Compound & Space group & System & Functional & Result \\
\hline
Co1 Sn3 Zr5 & Pm & - & ML-r²SCAN & T_Debye 332 K \\
C4 Co1 Cu1 O4 S4 & P2/m & - & ML-HSE06 & predicted minimum direct band gap 2.01 eV \\
C2 Cl1 O2 Ti6 & C2/m & - & ML-r²SCAN & root-mean-square Fermi velocity 2.65 ×10⁵ m/s \\
HgMg4Te5 & R3m & at 300 K & ML-r²SCAN+rVV10 & κ_lat (c axis) 1.05 W/m·K \\